Estimates, from a fitted model

compound | ML-estimated volume per atom [Å³]
KVH2O2F4 12.69
Cs7MnFe3C4BrO4 26.4
Ba2CO3F2 15.47
Cs3PdCl5 36.1
CFGeH2O3S 12.85
Na3LuSe3O12 13.89
Ba4Ga2N4O 19.26
Sr3Si2Sn4 29.3